Predictions of a model fitted to DFT for materials that may not exist (not first-principles results)

LaAl<sub>0.5</sub>Ga<sub>0.5</sub>O<sub>3</sub>/AgTa<sub>0.5</sub>Sb<sub>0.5</sub>O<sub>3</sub> heterojunction, coherently strained to (001)-oriented LaInO<sub>3</sub> / an ML model of a dielectric-dependent hybrid + spin-orbit coupling (remark: this method failed a lab check) / conduction band offset of AgTa<sub>0.5</sub>Sb<sub>0.5</sub>O<sub>3</sub> with respect to LaAl<sub>0.5</sub>Ga<sub>0.5</sub>O<sub>3</sub>: -1.32 eV
KTa<sub>0.5</sub>Sb<sub>0.5</sub>O<sub>3</sub>/LaScO<sub>3</sub> heterojunction, coherently strained to (001)-oriented Ca<sub>0.5</sub>Pb<sub>0.5</sub>HfO<sub>3</sub> / an ML model of a dielectric-dependent hybrid + spin-orbit coupling (remark: this method failed a lab check) / conduction band offset of LaScO<sub>3</sub> with respect to KTa<sub>0.5</sub>Sb<sub>0.5</sub>O<sub>3</sub>: 1.80 eV
BaSnO<sub>3</sub>/SrHfO<sub>3</sub> heterojunction, coherently strained to (001)-oriented PrScO<sub>3</sub> / an ML model of a dielectric-dependent hybrid + spin-orbit coupling (remark: this method failed a lab check) / conduction band offset of SrHfO<sub>3</sub> with respect to BaSnO<sub>3</sub>: 3.04 eV
KNbO<sub>3</sub>/PbHf<sub>0.75</sub>Ti<sub>0.25</sub>O<sub>3</sub> heterojunction, coherently strained to (001)-oriented Ba<sub>0.5</sub>Sr<sub>0.5</sub>HfO<sub>3</sub> / an ML model of a dielectric-dependent hybrid + spin-orbit coupling (remark: this method failed a lab check) / conduction band offset of PbHf<sub>0.75</sub>Ti<sub>0.25</sub>O<sub>3</sub> with respect to KNbO<sub>3</sub>: 1.10 eV
β-(In<sub>0.25</sub>Ga<sub>0.75</sub>)<sub>2</sub>O<sub>3</sub>/β-Al<sub>1.25</sub>In<sub>0.25</sub>Ga<sub>0.5</sub>O<sub>3</sub> heterojunction, coherently strained to (001)-oriented β-Al<sub>0.5</sub>In<sub>0.5</sub>GaO<sub>3</sub> / an ML model of a dielectric-dependent hybrid + spin-orbit coupling (remark: this method failed a lab check) / conduction band offset of β-Al<sub>1.25</sub>In<sub>0.25</sub>Ga<sub>0.5</sub>O<sub>3</sub> with respect to β-In<sub>0.5</sub>Ga<sub>1.5</sub>O<sub>3</sub>: 0.86 eV
β-Ga<sub>2</sub>O<sub>3</sub>/β-AlIn<sub>0.25</sub>Ga<sub>0.75</sub>O<sub>3</sub> heterojunction, coherently strained to (−201)-oriented β-Al<sub>0.5</sub>Ga<sub>1.5</sub>O<sub>3</sub> / an ML model of a dielectric-dependent hybrid + spin-orbit coupling (remark: this method failed a lab check) / conduction band offset of β-AlIn<sub>0.25</sub>Ga<sub>0.75</sub>O<sub>3</sub> with respect to β-Ga<sub>2</sub>O<sub>3</sub>: 0.62 eV
BaZr<sub>0.75</sub>Sn<sub>0.25</sub>O<sub>3</sub>/BaTiO<sub>3</sub> heterojunction, coherently strained to (001)-oriented NaTaO<sub>3</sub> / an ML model of a dielectric-dependent hybrid + spin-orbit coupling (remark: this method failed a lab check) / conduction band offset of BaTiO<sub>3</sub> with respect to BaZr<sub>0.75</sub>Sn<sub>0.25</sub>O<sub>3</sub>: -1.83 eV
Ba<sub>0.5</sub>Sr<sub>0.5</sub>TiO<sub>3</sub>/LaScO<sub>3</sub> heterojunction, coherently strained to (001)-oriented CaHfO<sub>3</sub> / an ML model of a dielectric-dependent hybrid + spin-orbit coupling (remark: this method failed a lab check) / conduction band offset of LaScO<sub>3</sub> with respect to Ba<sub>0.5</sub>Sr<sub>0.5</sub>TiO<sub>3</sub>: 2.67 eV
SrSnO<sub>3</sub>/LaScO<sub>3</sub> heterojunction, coherently strained to (001)-oriented CaHfO<sub>3</sub> / an ML model of a dielectric-dependent hybrid + spin-orbit coupling (remark: this method failed a lab check) / conduction band offset of LaScO<sub>3</sub> with respect to SrSnO<sub>3</sub>: 2.52 eV
BaSnO<sub>3</sub>/Ba<sub>0.5</sub>Ca<sub>0.5</sub>Zr<sub>0.25</sub>Hf<sub>0.75</sub>O<sub>3</sub> heterojunction, coherently strained to (001)-oriented PbSnO<sub>3</sub> / an ML model of a dielectric-dependent hybrid + spin-orbit coupling (remark: this method failed a lab check) / conduction band offset of Ba<sub>0.5</sub>Ca<sub>0.5</sub>Zr<sub>0.25</sub>Hf<sub>0.75</sub>O<sub>3</sub> with respect to BaSnO<sub>3</sub>: 2.73 eV
LaAl0.75Sc0.25O3/BiAl0.25Sc0.75O3 heterojunction, pseudomorphic on CaHf0.75Ge0.25O3(001) / an ML model of a dielectric-dependent hybrid + spin-orbit coupling (remark: this method failed a lab check) / conduction band offset of BiAl<sub>0.25</sub>Sc<sub>0.75</sub>O<sub>3</sub> with respect to LaAl<sub>0.75</sub>Sc<sub>0.25</sub>O<sub>3</sub>: -1.55 eV
LaScO<sub>3</sub>/K<sub>0.5</sub>Ag<sub>0.5</sub>TaO<sub>3</sub> heterojunction, coherently strained to (001)-oriented LaScO<sub>3</sub> / an ML model of a dielectric-dependent hybrid + spin-orbit coupling (remark: this method failed a lab check) / conduction band offset of K<sub>0.5</sub>Ag<sub>0.5</sub>TaO<sub>3</sub> with respect to LaScO<sub>3</sub>: -2.38 eV
LaAl<sub>0.25</sub>In<sub>0.75</sub>O<sub>3</sub>/KTaO<sub>3</sub> heterojunction, coherently strained to (001)-oriented SrTiO<sub>3</sub> / an ML model of a dielectric-dependent hybrid + spin-orbit coupling (remark: this method failed a lab check) / conduction band offset of KTaO<sub>3</sub> with respect to LaAl<sub>0.25</sub>In<sub>0.75</sub>O<sub>3</sub>: -2.02 eV
LaGa<sub>0.5</sub>Sc<sub>0.5</sub>O<sub>3</sub>/NaTaO<sub>3</sub> heterojunction, coherently strained to (001)-oriented LaGa<sub>0.5</sub>Sc<sub>0.5</sub>O<sub>3</sub> / an ML model of a dielectric-dependent hybrid + spin-orbit coupling (remark: this method failed a lab check) / conduction band offset of NaTaO<sub>3</sub> with respect to LaGa<sub>0.5</sub>Sc<sub>0.5</sub>O<sub>3</sub>: -2.53 eV
β-(Al<sub>0.375</sub>Ga<sub>0.625</sub>)<sub>2</sub>O<sub>3</sub>/β-AlGaO<sub>3</sub> heterojunction, coherently strained to (−201)-oriented β-Al<sub>0.75</sub>Ga<sub>1.25</sub>O<sub>3</sub> / an ML model of a dielectric-dependent hybrid + spin-orbit coupling (remark: this method failed a lab check) / conduction band offset of β-AlGaO<sub>3</sub> with respect to β-Al<sub>0.75</sub>Ga<sub>1.25</sub>O<sub>3</sub>: 0.26 eV
β-(Al<sub>0.625</sub>Ga<sub>0.375</sub>)<sub>2</sub>O<sub>3</sub>/β-Al<sub>0.5</sub>In<sub>0.25</sub>Ga<sub>1.25</sub>O<sub>3</sub> heterojunction, coherently strained to (001)-oriented β-Al<sub>0.25</sub>Ga<sub>1.75</sub>O<sub>3</sub> / an ML model of a dielectric-dependent hybrid + spin-orbit coupling (remark: this method failed a lab check) / conduction band offset of β-Al<sub>0.5</sub>In<sub>0.25</sub>Ga<sub>1.25</sub>O<sub>3</sub> with respect to β-Al<sub>1.25</sub>Ga<sub>0.75</sub>O<sub>3</sub>: -0.95 eV
SrHfO<sub>3</sub>/KTa<sub>0.5</sub>Nb<sub>0.5</sub>O<sub>3</sub> heterojunction, coherently strained to (001)-oriented LSAT / an ML model of a dielectric-dependent hybrid + spin-orbit coupling (remark: this method failed a lab check) / conduction band offset of KTa<sub>0.5</sub>Nb<sub>0.5</sub>O<sub>3</sub> with respect to SrHfO<sub>3</sub>: -2.81 eV
Ba<sub>0.5</sub>Pb<sub>0.5</sub>ZrO<sub>3</sub>/Ba<sub>0.5</sub>Ca<sub>0.5</sub>SnO<sub>3</sub> heterojunction, coherently strained to (001)-oriented LaLuO<sub>3</sub> / an ML model of a dielectric-dependent hybrid + spin-orbit coupling (remark: this method failed a lab check) / conduction band offset of Ba<sub>0.5</sub>Ca<sub>0.5</sub>SnO<sub>3</sub> with respect to Ba<sub>0.5</sub>Pb<sub>0.5</sub>ZrO<sub>3</sub>: -1.86 eV
SrHf<sub>0.5</sub>Ti<sub>0.5</sub>O<sub>3</sub>/BaSn<sub>0.5</sub>Ge<sub>0.5</sub>O<sub>3</sub> heterojunction, coherently strained to (001)-oriented LaAl<sub>0.25</sub>Y<sub>0.75</sub>O<sub>3</sub> / an ML model of a dielectric-dependent hybrid + spin-orbit coupling (remark: this method failed a lab check) / conduction band offset of BaSn<sub>0.5</sub>Ge<sub>0.5</sub>O<sub>3</sub> with respect to SrHf<sub>0.5</sub>Ti<sub>0.5</sub>O<sub>3</sub>: -2.66 eV
LaScO<sub>3</sub>/BaSnO<sub>3</sub> heterojunction, coherently strained to (001)-oriented La<sub>0.5</sub>Bi<sub>0.5</sub>ScO<sub>3</sub> / an ML model of a dielectric-dependent hybrid + spin-orbit coupling (remark: this method failed a lab check) / conduction band offset of BaSnO<sub>3</sub> with respect to LaScO<sub>3</sub>: -3.39 eV
KNbO<sub>3</sub>/PbHf<sub>0.25</sub>Sn<sub>0.75</sub>O<sub>3</sub> heterojunction, coherently strained to (001)-oriented BaTiO<sub>3</sub> / an ML model of a dielectric-dependent hybrid + spin-orbit coupling (remark: this method failed a lab check) / conduction band offset of PbHf<sub>0.25</sub>Sn<sub>0.75</sub>O<sub>3</sub> with respect to KNbO<sub>3</sub>: 0.94 eV
β-AlIn<sub>0.25</sub>Ga<sub>0.75</sub>O<sub>3</sub>/β-Al<sub>0.75</sub>In<sub>0.5</sub>Ga<sub>0.75</sub>O<sub>3</sub> heterojunction, coherently strained to (001)-oriented β-Ga<sub>2</sub>O<sub>3</sub> / an ML model of a dielectric-dependent hybrid + spin-orbit coupling (remark: this method failed a lab check) / conduction band offset of β-Al<sub>0.75</sub>In<sub>0.5</sub>Ga<sub>0.75</sub>O<sub>3</sub> with respect to β-AlIn<sub>0.25</sub>Ga<sub>0.75</sub>O<sub>3</sub>: -0.48 eV
β-Al<sub>0.75</sub>In<sub>0.25</sub>GaO<sub>3</sub>/β-(Al<sub>0.625</sub>Ga<sub>0.375</sub>)<sub>2</sub>O<sub>3</sub> heterojunction, coherently strained to (−201)-oriented β-Ga<sub>2</sub>O<sub>3</sub> / an ML model of a dielectric-dependent hybrid + spin-orbit coupling (remark: this method failed a lab check) / conduction band offset of β-Al<sub>1.25</sub>Ga<sub>0.75</sub>O<sub>3</sub> with respect to β-Al<sub>0.75</sub>In<sub>0.25</sub>GaO<sub>3</sub>: 0.49 eV
Ca<sub>0.5</sub>Pb<sub>0.5</sub>HfO<sub>3</sub>/SrZr<sub>0.75</sub>Hf<sub>0.25</sub>O<sub>3</sub> heterojunction, coherently strained to (001)-oriented NaSbO<sub>3</sub> / an ML model of a dielectric-dependent hybrid + spin-orbit coupling (remark: this method failed a lab check) / conduction band offset of SrZr<sub>0.75</sub>Hf<sub>0.25</sub>O<sub>3</sub> with respect to Ca<sub>0.5</sub>Pb<sub>0.5</sub>HfO<sub>3</sub>: 0.08 eV